Calculated results with some random noise added

Crystal, Symmetry, System, Functional, Remark, Result
silicon-I, -, substitutional Bi impurity paired with a substitutional Pt impurity, approximate HSE06, Bi_Si–Pt_Si(-1) has rearranged away from the named sites; Bi_Si–Pt_Si(-2) has rearranged away from the named sites; at or just beyond a band edge in HSE06, double acceptor level (2-/-) above Ev 1.23 eV
ZrSiO4, I41/amd, "F migration by the interstitial mechanism, zircon-type, charge +1", approximate r²SCAN, At the highest saddle the closed shell isn't the lowest electronic state, migration barrier height along [0 1 0] 1.66 eV
low quartz (silica), -, Si vacancy paired with an interstitial Li atom, approximate HSE06, the host may rearrange around v_Si–Li_i(+1), binding energy for V_Si^{0} + Li_i^{+} ⇌ (V_Si–Li_i)^{+} (energy released on pairing) -0.18 eV
wurtzite GaN, P63mc, Cd on Ga's site next to Zn on Ga's site, approximate HSE06, -, double acceptor level (2-/-) above Ev 1 eV
corundum alumina, No. 167, "He diffusing interstitially, q = 0", approximate HSE06, -, migration barrier for 3D percolation 2.47 eV
ordered ferroelectric Hf0.5Zr0.5O2, No. 7, "Na diffusing interstitially, q = +1", approximate HSE06, -, migration barrier height along [1 0 0] 1.96 eV
m-zirconia, -, Ga dopant on a Zr site paired with a Ti dopant on a Zr site, approximate HSE06, -, acceptor level (-/0) above Ev 1.31 eV
4H-SiC, P63mc, F on C's site next to Ge on Si's site, approximate HSE06, -, transition level (+/3+) above Ev 1.06 eV
bixbyite In2O3, Ia-3, Si on In's site next to Si on In's site, approximate HSE06, -, binding energy for Si_In^{+} + Si_In^{+} + h⁺ ⇌ (Si_In–Si_In)^{3+} (energy released on pairing) 0.71 eV
InGaZnO4, P2/m, "Si on Ga's site next to Sn on In's site, an ordered alloy", approximate HSE06, -, binding energy for Si_Ga^{+} + Sn_In^{+} ⇌ (Si_Ga–Sn_In)^{2+} (energy released on pairing) -0.43 eV
ordered zincblende Si0.5Ge0.5, No. 216, "Hf diffusing interstitially, q = 0, unpaired electrons: 2", approximate HSE06, "If the spin changes on the way, to 0 unpaired electrons, the barrier in HSE06 could be as low as 1.75 eV", migration barrier for 3D percolation 2.24 eV
cubic diamond (carbon), -, substitutional As impurity paired with an interstitial H atom, approximate HSE06, -, binding energy for neutral defects (energy released on pairing) 2.38 eV
zincblende boron nitride, No. 216, "As diffusing interstitially, q = -1", approximate r²SCAN, -, migration barrier for 3D percolation 6.53 eV
wurtzite beryllium oxide, No. 186, "diffusion of Be-site Na via Be vacancies, q = -3", approximate r²SCAN, "The guest and the vacancy have formal charges of one sign, so they may repel, and be kept together only by the definition", barrier to migration along the (0 0 1) plane 1.99 eV
tetragonal germanium dioxide, -, N dopant on an O site paired with an interstitial H atom, approximate HSE06, N_O–H_i(+6) can rearrange into a lower defect; N_O–H_i(+6) may not be converged; the host may rearrange around N_O–H_i(+6); N_O(+5) can rearrange into a lower defect; N_O(+5) may not be converged; the host may rearrange around N_O(+5), binding energy for N_O^{5+} + H_i^{+} ⇌ (N_O–H_i)^{6+} (energy released on pairing) -1.2 eV
monoclinic hafnium oxide, -, Si dopant on a Hf site paired with a Ti dopant on a Hf site, approximate HSE06, -, binding energy for EF at midgap (energy released on pairing) -0.07 eV